At the ML-r2SCAN+rVV10 level, KPbLaCl6 (P42nm) shows a mh* of 3 m_e.
At the ML-r2SCAN meta-GGA level, Co2Ge3WO9 (P-62m) shows a mh* of 6 m_e.
According to ML-HSE06 with spin-orbit coupling where it matters, averaged at 300 K, over all directions, BaFe2GeSe6 (P-1) has an average hole effective mass (HSE06) of 1.4 m_e.
At the ML-r2SCAN meta-GGA level, Rb2Ca2Si3O9 (Pc) shows a mh* of 16 m_e.
According to ML-r2SCAN+U, CaNiMnF6 (P42nm) has a mh* of 13 m_e.
At the ML-r2SCAN+rVV10 level, C11H17Br2HfAs4OS (P-1) shows a mh* of 7 m_e.
According to ML-r2SCAN meta-GGA, GaRhSb2O8 (Imm2) has a mh* of 4 m_e.
At the ML-r2SCAN meta-GGA level, K2COF4 (Cmcm) shows a mh* of 22 m_e.
At the ML-r2SCAN+rVV10 level, GaAlSb2 (R3m) shows a mh* of 0.3 m_e.
According to ML-r2SCAN meta-GGA, Ba4AlPbCl4F9 (Pc) has a mh* of 6 m_e.
According to ML-r2SCAN+rVV10, Rb4ZnBi2 (C222_1) has a mh* of 2.3 m_e.
According to ML-r2SCAN meta-GGA, Mg2ZnO3 (P3m1) has a mh* of 2.8 m_e.
At the ML-r2SCAN+rVV10 level, Tl4PbI6 (Pbam) shows a mh* of 0.7 m_e.
According to ML-r2SCAN+rVV10, Ca3LaYSe6 (R-3c) has a mh* of 1.0 m_e.
According to ML-r2SCAN+U+rVV10, Tl2VBr6 (P2) has a mh* of 1.7 m_e.
At the ML-r2SCAN+U+rVV10 level, Cs3Al2Br9 (P6_3/mmc) shows a mh* of 2.7 m_e.